ML estimates for possibly hypothetical materials (not simulated directly)

Formula & Symmetry & Functional & Result \\
\hline
Sr4HfSi3F24 & Pm, no. 6 & ML-r2SCAN meta-GGA & electronic permittivity by r2SCAN 2.11 \\
Ca3V4Co2P6H6O23 & Cmc2_1, no. 36 & ML-HSE06 hybrid DFT & electronic permittivity 3.08 \\
MnO(CrO4) & C2/c, no. 15 & ML-r²SCAN+U and HSE06 & electronic permittivity 5.67 \\
C4H16B10 & C2/c, no. 15 & ML-r2SCAN meta-GGA & electronic permittivity by r2SCAN 2.68 \\
NiPbF6 & R-3, no. 148 & ML-HSE06 hybrid DFT & electronic permittivity 2.59 \\
K4HCl2F & P2/m, no. 10 & ML-HSE06 hybrid DFT & electronic permittivity 2.21 \\
Al2Cd4Hg3Se10 & Iba2, no. 45 & ML-r2SCAN meta-GGA & electronic permittivity by r2SCAN 7.28 \\
AgMgScCl6 & P-31c, no. 163 & ML-r2SCAN meta-GGA & electronic permittivity 3.38 \\
ZnP2O6 & C2/c, no. 15 & ML-HSE06 hybrid DFT & electronic permittivity 2.68 \\
SiPSe & Pnna, no. 52 & ML-r2SCAN meta-GGA & electronic permittivity by r2SCAN 7.08 \\
Ba2MgO3 & P2_1/c, no. 14 & ML-r2SCAN meta-GGA & electronic permittivity by r2SCAN 3.69 \\
BaCuV2O7 & P2_1/c, no. 14 & ML-r²SCAN and HSE06 & electronic permittivity 3.74 \\
Ag3NbTe3O & R3m, no. 160 & ML-HSE06 hybrid DFT & electronic permittivity 6.72 \\
LiBaSb & P-6m2, no. 187 & ML-r²SCAN and r²SCAN+rVV10 & electronic permittivity 8.8 \\
La3BiO6 & P21/c & ML-r2SCAN meta-GGA & electronic permittivity by r2SCAN 4.76 \\
Ca3Ga2SiO8 & P-3m1, no. 164 & ML-HSE06 hybrid DFT & electronic permittivity 3.20 \\